Calculated results with some random noise added

crystal  symmetry  case  theory  remark  result
4H-SiC  -  interstitial C  approximate HSE06  -  transition level above valence band (0/-1) 2.46 eV
hexagonal La2O3  P-3m1  complex of substitutional Sr on the La site and one N atom in place of a host O atom at nearest-neighbour separation  approximate HSE06  -  E(-1/-2) − E_VBM 2.19 eV
wurtzite AlN  P63mc  nearest-neighbor pair of the nitrogen vacancy and a Ge_Al substitution  approximate HSE06  Ge_Al–v_N(+4) may not be converged; at or just beyond a band edge in HSE06  transition level above valence band (+4/+3) -0.21 eV
monoclinic HfO2  -  single H interstitial adjacent to a single N interstitial  approximate HSE06  H_i–N_i can rearrange into a lower defect  ε(+3/+2) referenced to the valence band edge 2.4 eV
α-quartz SiO2  P3221  extra, interstitial O atom beside a C_Si substitution  approximate HSE06  the host may rearrange around C_Si–O_i(+2)  +2/+1 thermodynamic level (from VBM) 0.74 eV
h-BN  -  nearest-neighbour pair of B occupying one N site and one C atom in place of a host N atom  approximate HSE06  -  energy of the -1/-2 transition above the valence band top 4.52 eV
Hf0.5Zr0.5O2 in hafnia's polar orthorhombic form, with Hf and Zr in alternate (001) planes  -  Ga-on-Hf substitution immediately neighbouring Al occupying one Hf site  approximate HSE06  the host may rearrange around Al_Hf–Ga_Hf(0)  transition level above valence band (0/-2) 1.65 eV
hafnon, HfSiO4  -  N_O-Si_Hf pair  approximate HSE06  N_O–Si_Hf(+5) may not be converged; N_O–Si_Hf(+4) may not be converged  energy of the +5/+4 transition above the valence band top 0.6 eV
diamond cubic Si  Fd-3m  B on Si's site next to interstitial Fe  approximate HSE06  -  E(+1/0) − E_VBM 0.03 eV
β-Si3N4  P63/m  substitutional Ti on the Si site paired with the Ge-on-Si substitution at nearest-neighbour distance  approximate HSE06  -  ε(0/-1) − E_V 3.43 eV